Neither calculated nor measured, every value below is a machine-learned model's estimate of what the named method would find. Some random noise has been added.

The ML-predicted HSE06 result for the defect-defect binding energy of zinc-blende ZnS containing one Bi atom in place of a host S atom and interstitial Ta as nearest neighbours (remark: all defects neutral) is 3.5 eV.
ML-predicted r2SCAN+rVV10 work of separation (relaxed separated slabs minus the joined interface, per unit area, with the impurity on its preferred side) for Ag(111) deposited over S impurities at 6.2e14 cm⁻² on anti-rutile-type Ti2N(101) (remark: this method has passed no lab check, and failed one on pairs that react): about 0.95 J/m2.
The ML-predicted HSE06 value of the pairwise binding energy for P occupying one Ge site paired with Fe occupying one Ge site at nearest-neighbour distance in SiGe (remark: all defects neutral) is 1.1 eV.
With the ML-predicted HSE06 functional, the association energy (energy released on pairing, with all species neutral) for the nearest-neighbour configuration of substitutional Re on the Zr site and the S interstitial in ZrO2 works out to 1.6 eV.
This section concerns the TaC/Si(110) heterointerface hosting substitutional Mg on the Si site (remark: an idealized interface), whose interface segregation energy in ML-predicted r2SCAN is about -3.3 eV.
In this work, the binding energy (cost of moving the two defects far apart, all species neutral) for one Re atom in place of a host Ge atom with the Fe-on-Ge substitution as its nearest neighbour in SiGe (F-43m) at the ML-predicted HSE06 level is 0.6 eV.
For the defect binding energy (pair and separate parts all uncharged, positive means bound) for a defect pair in silicon with a single Li atom replacing Si next to the Au-on-Si substitution, the ML-predicted HSE06 value is about 1.2 eV.
Based on ML-predicted r2SCAN, the film-substrate work of separation (including relaxation, with the impurity remaining on the surface where it is more stable) for Rh(001) deposited over N at a dose of 1.9e14 cm^-2 on polar orthorhombic hafnia-type ZrO2(100) (remark: not checked against measurements) is estimated at 0.84 J/m².
Density functional theory with ML-predicted HSE06 puts the pair binding strength (energy by which the neutral pair lies below its separate neutral constituents) for the nearest-neighbour configuration of Hf occupying one Zn site and an extra Hf atom between lattice sites in ZnO at -0.54 eV.
When interstitial Hf at the boundary between SiGe(110) and a film of Fe3Si (D03) (remark: an idealized interface) is treated with ML-predicted r2SCAN, the dopant segregation energy (positive if the dopant prefers the semiconductor interior to every interface site) is -2.9 eV.
According to ML-predicted HSE06, the association energy (energy released on pairing, with all species neutral) for Al substituting for Zr directly beside the Na_Zr substitutional defect in Hf0.5Zr0.5O2 in hafnia's polar orthorhombic form, with Hf and Zr in alternate (001) planes equals 0.1 eV.
